Estimated by a model fitted to DFT

ML-estimated HSE06 run on In0.5Ga0.5As, with In and Ga in alternate (001) planes (the real alloy is mostly random), substitutional C on the As sublattice paired with Na replacing an In atom finished: equilibrium binding energy at mid-gap = -0.17 eV
estimated HSE06 run on β-Ga2O3, one Co atom in an interstitial position adjacent to an empty Ga lattice site (remark: shallow levels aren't counted) finished: ε(-1/-2) above the valence band maximum = 3.9 eV
ML-estimated HSE06 run on diamond, one B atom in place of a host C atom immediately neighbouring the Bi_C substitutional defect finished: binding energy (positive if they attract) (B_C(-1) + Bi_C(+1) → B_C–Bi_C(0)) = 1.38 eV
ML-estimated HSE06 run on rutile TiO2, first-neighbour pair formed by the K_i defect and Al occupying one Ti site finished: binding energy (positive if they attract) (between neutral defects) = 3.26 eV
surrogate HSE06 run on InGaZnO4 [P2/m], H interstitial beside a Hf atom occupying a Ga site, an ordered alloy finished: binding energy associated with Hf_Ga(+1) + H_i(+1) → Hf_Ga–H_i(+2) = -0.14 eV
ML-estimated HSE06 run on monoclinic ZrO2, arsenic on the oxygen site paired with interstitial fluorine (remark: shallow levels aren't counted) finished: transition level above valence band (+2/+1) = 2.46 eV
ML-predicted HSE06 run on hexagonal GeO2, Hf at a Ge site paired with Ti at a Ge site finished: energy released by the reaction Hf_Ge(0) + Ti_Ge(+1) → Hf_Ge–Ti_Ge(+1) = 0.39 eV
estimated HSE06 run on monoclinic HfO2, nearest-neighbor pair of carbon at an oxygen site and a beryllium atom occupying a hafnium site (remark: shallow levels aren't counted) finished: position of the 0/-4 level above the VBM = 4 eV
ML-predicted HSE06 run on bixbyite Sc2O3, Sc vacancy paired with a vacant Sc site at nearest-neighbour distance finished: binding energy when E_F lies at mid-gap = -1.78 eV
surrogate HSE06 run on silicon, nearest-neighbour configuration of an interstitial Co atom and an extra F atom between lattice sites (remark: shallow levels aren't counted) finished: +2/0 thermodynamic level (from VBM) = 0.26 eV
estimated r2SCAN run on zinc-blende BAs, Zr_B with a neighbouring V_B with charge -2 finished: migration barrier = 3.69 eV
estimated HSE06 run on 3C-SiC, Al on the C site paired with substitutional Be on the Si sublattice (remark: shallow levels aren't counted) finished: transition level above valence band (+3/+1) = 0.15 eV